ML-r2SCAN+rVV10 gives a PtP2(100)/TiSi(001) junction (remark: this method failed a lab check) a work of separation W_sep of 2.51 J/m^2. ML-r2SCAN+rVV10 gives a RbHoS2(10-14)/BeO(10-10) junction (remark: this method failed a lab check) a work of separation W_sep of 0.64 J/m^2. ML-r2SCAN+rVV10 predicts that P42/mnm MgH2(110) on C2/m SrBi2O4(100) (remark: this method failed a lab check) has a work of separation W_sep of 0.41 J/m^2. ML-r2SCAN+rVV10 gives a Cu3Sn(100)/ZrSi(001) junction, lattice match 2 (remark: this method failed a lab check) a work of separation W_sep of 2.34 J/m^2. ML-r2SCAN+rVV10 gives an InGaO3(0001)/Cu(100) junction, lattice match 2 (remark: this method failed a lab check) a work of separation W_sep of 1.45 J/m^2. ML-r2SCAN+rVV10 gives a TbHg(111)/Si(111) junction, lattice match 2 (remark: this method failed a lab check) a work of separation W_sep of 2.62 J/m^2. ML-r2SCAN+rVV10 gives P4/nmm HfSiS(001) on Fm-3m Co(111) (remark: this method failed a lab check) a work of separation W_sep of 1.70 J/m^2. ML-r2SCAN+rVV10 predicts that a MnAl(001)/VB(010) junction, lattice match 2 (remark: this method failed a lab check) has a work of separation W_sep of 4.61 J/m^2. ML-r2SCAN+rVV10 gives a polar orthorhombic ZrO2(100)/GeS(100) junction (remark: this method failed a lab check) a work of separation W_sep of 0.44 J/m^2. ML-r2SCAN+rVV10 predicts that a BaPd(010)/RuSi(110) junction (remark: this method failed a lab check) has a work of separation W_sep of 1.97 J/m^2. ML-r2SCAN+rVV10 predicts that a Nb2B3(010)/NbAs(001) junction (remark: this method failed a lab check) has a work of separation W_sep of 4.58 J/m^2. ML-r2SCAN+rVV10 gives a Bi2O2Se(103)/ScAl3N4(010) [wurtzite (11-20)] junction (remark: this method failed a lab check) a work of separation W_sep of 1.38 J/m^2.